Q: What does ML-r2SCAN+rVV10 give for trigonal MgSb3Te2 (space group P-3m1, No. 164)?
A: The elastic shear modulus is 19.1 GPa.

Task: estimate the ML-r2SCAN+rVV10 result for Sb(0001) on Zr-ended SrZrO3(101) (orthorhombic perovskite structure) (remark: this method failed a lab check).
Answer: separation work 0.41 J/m2